Machine-learning estimates:

compound	symmetry	case	method	remark	result
hexagonal BiSr2CsTe	P63/mmc	neutral vacant Te site, Te-rich	ML-r2SCAN+rVV10	-	formation energy E_f 4.5 eV
SrCuSi4O10	P4/ncc	at 300 K	ML-r²SCAN	-	lattice thermal conductivity κ_pure of isotopically pure material 1.6 W/m-K
trigonal Ga3AlRa2S8	P-31m	-	ML-DD-RSH-CAM with spin-orbit coupling	-	estimated bandgap 3.7 eV
LiBeGe14Bi	F-43m	Be and Li on each other's sites, charge: 0	ML-r²SCAN	-	swap energy ΔE_swap for two nearby atoms 0.4 eV
Ag(111) in contact with VSi-terminated A15-structured V3Si(001)	-	-	ML-r2SCAN+rVV10	this method failed a lab check	ideal work of separation (W_sep) 2.6 J/m^2
trigonal Ga2SeS	P3m1	P-on-S substitution	an ML model of the study of a defect (r2SCAN+rVV10, against HSE06's band edges)	further charges may be stable	E_f(defect) at E_F = (E_V + E_C)/2 for the most favorable chemical potentials 0.6 eV
amorphous SiO2/HfO2 with an oxide layer of 75% Zr and 25% Ca	-	-	ML-r²SCAN	a learned potential made the glass; this method failed a lab check; the HfO2 is largely crystalline	Vth change -0.30 V
trigonal GeSiO4	P3121	N-on-O substitution	ML-HSE	further charges may be stable	donor level (0/1+) above E_v 1.3 eV
Hg0.1875Zn0.6875Mg0.125Se/InxGa1−xSb (x = 0.125) heterojunction on a (001) InP substrate	-	-	ML-HSE06 + SOC	this method failed a lab check	valence band offset E_v(Hg0.1875Zn0.6875Mg0.125Se) − E_v(In0.125Ga0.875Sb) -1.6 eV
amorphous Al0.8Si0.2N1.07/InGaAs2 stack	-	-	ML-r2SCAN with hybrid band edges	a learned potential made the glass; this method failed a lab check	CBO (Al0.8Si0.2N1.07 relative to InGaAs2) 2.1 eV
(100)-oriented monoclinic AuIn2As surface	P21/m	-	ML-RPBE	-	E_ads(Cl) from RPBE -0.6 eV
monoclinic Al3Mo4Ta2C3	C2/c	-	ML-r²SCAN	-	estimated bandgap 0.0 eV
Au(111) on ThO2(111) (fluorite structure)	-	-	ML-r2SCAN+rVV10 with HSE06 band edges	-	E_c − E_F at the interface 3.4 eV
triclinic InCo3CuSe5	P1	vacant Se site, in the growth that favours it most	ML-r2SCAN with HSE06 band edges	further charges may be stable	midgap formation energy 1.9 eV
double perovskite InBa2SbO6	-	N-on-Sb substitution, in the growth that favours it most	ML-r2SCAN with HSE06 band edges	further charges may be stable	midgap formation energy 6.3 eV
monoclinic UAc2Cs2Se6	C2/m	-	ML-HSE	-	estimated bandgap 2.7 eV
(010)-oriented orthorhombic ZrHfGe4 surface	Amm2	-	ML-r²SCAN	-	surface energy 1.3 J/m^2
Sr2Y2ZrMnAs3Rh4	P-3m1	-	ML-r²SCAN	-	heat of formation -1.0 eV/atom
monoclinic VHfCa2O6	C2/m	-	ML-HSE	-	estimated bandgap 2.6 eV
rhombohedral Cr5O12	R-3	-	ML-HSE	-	estimated bandgap 3.0 eV
(011)-oriented orthorhombic BeBaPH surface	Immm	-	ML-r²SCAN	-	surface energy 0.6 J/m^2
WP2(021) contact to cubic ZrO2(111)	-	-	ML-r2SCAN+rVV10 with HSE06 band edges	this method failed a lab check	E_c − E_F at the interface 1.5 eV
orthorhombic Mg3BaS3	Immm	-	ML-HSE	-	estimated bandgap 0.2 eV
TiMn2C2	R-3m	(0001) surface	ML-r²SCAN	-	electron work function 4.3 eV